Every entry in this file is a machine-learned estimate of what the listed functional would return, not a calculated or measured result. Some random noise has been added.

Estimated dopant segregation energy for a single C atom replacing Ge at the plane of contact between TiNiGa and germanium (110) (remark: an idealized interface) (ML-predicted r²SCAN): -2.80 eV.
According to ML-predicted r²SCAN, the work of separation after relaxation for molybdenum disilicide (101) (molybdenum disilicide structure) covered first with 2.5 atoms/nm² of N and then with aluminum (111) (remark: not checked against measurements) equals 1.8 J/m2.
For reference, the ML-predicted r²SCAN dopant segregation energy (best interface site relative to the semiconductor interior, negative if the interface is preferred) for Ga occupying one Ge site at an interface site in the PtGa2/germanium (111) stack (remark: an idealized interface) is about -0.2 eV.
For the (Mnᵢ–Feᵢ) defect complex in CuAu-type In₀.₅Ga₀.₅As (ordered arrangement of the alloy atoms), the binding energy (positive if they attract) (between neutral defects) at the ML-predicted HSE level of theory is 1.8 eV.
For a film of indium (101) on scandium diboride (10-11) (aluminium diboride structure) with a sheet density of 9.6e14 H atoms per cm² at the interface (remark: this method has passed no lab check, and failed one on pairs that react), ML-predicted r2SCAN+rVV10 gives the relaxed separation energy per unit area as 0.5 J/m2.
Result for an overlayer of titanium nitride (001) on Al-ended Ti2AlC (0001) (211 MAX structure) with 6.2e14 H atoms per square centimetre at the buried interface (remark: not checked against measurements), ML-predicted r²SCAN level, relaxed work of separation (cost per unit area of detaching the film, with the impurity on the more favourable face): 0.5 J/m2.
The work of adhesion (energy per area to part the interface into relaxed surfaces, leaving the impurity where the energy is lower) that ML-predicted r2SCAN+rVV10 assigns to the gold (111)/tantalum(V) nitride (011) (pseudobrookite structure) boundary decorated with an amount of B equivalent to 1/3 ML (remark: this method failed its lab check) is 1.31 J/m2.
Based on ML-predicted HSE, the association energy for neutral pair from neutral constituents (isolated defects minus complex) for the boron-boron pair (Bᵢ–Bᵢ) in ceria (CeO₂) (Fm3̄m) is estimated at about 0.5 eV.
Based on ML-predicted r²SCAN, the best-site segregation energy for a substitutional Sn atom at the plane of contact between WNi4 and silicon (111) (remark: an idealized interface) is estimated at -0.91 eV.
Entry for the Hf-As pair (Hf_Ge–As_Ge) in zinc-blende Si0.5Ge0.5 (chemically ordered alloy): ML-predicted HSE binding energy (positive if they attract) (between neutral defects) = 0.5 eV.
ML-predicted r2SCAN+rVV10 relaxed separation work (lower of the values for leaving the impurity on the film or on the substrate) for a film of tin (100) on Co-ended cobalt monosilicide (111) (FeSi structure) with N at 3/4 monolayer coverage at the interface (remark: this method has passed no lab check, and failed one on pairs that react): 1.2 J/m2.
